Estimates for ideal, clean interfaces

We ran estimated r2SCAN+rVV10 on monoclinic CuAl (001) covered by tetragonal diplatinum silicide (101) and found that its work of separation is 2.76 J/m2.
We ran estimated r2SCAN+rVV10 on cubic HfW2 (110) covered by cementite-type Cr3C (011) and found that its work of separation is 6.74 J/m2.
We ran estimated r2SCAN+rVV10 on monoclinic lanthanum tantalate (001) covered by rhombohedral KPrO2 (10-14) and found that its work of separation is 0.99 J/m2.
We ran estimated r2SCAN+rVV10 on cubic SrMg (100) covered by cubic iron (100) and found that its work of separation is 2.72 J/m2.